Estimates, from a fitted model

For each compound: ML-estimated thermal conductivity [W/(m K)]; ML-estimated rigidity [gigapascals]; ML-estimated enthalpy of formation ΔH_f [eV atom⁻¹]; ML-estimated melting point [K]; ML-estimated linear coefficient of thermal expansion [10⁻⁶ K⁻¹]
MgSiF0.3N1.7Yb0.02O0.03 is 8.6, 90, -1.6, 2000, 6.3
Sn0.1Zr0.9Cl4 is 1.26, 7.2, -1.9, 600, 26
Ca0.9Sr0.1Br2 is 1.25, 10, -2.4, 970, 26
CoGaPt is 14.3, 59, -0.41, 1300, 14
HfMnSb is 9.2, 56, -0.51, 1800, 12
KP4Si3 (I-42m) is 7.3, 25, -0.42, 1300, 12
TlSc(WO4)2 is 1.88, 32, -2.4, 1400, 8
Tb2Se4S11 is 1.32, 12, -0.67, 730, 19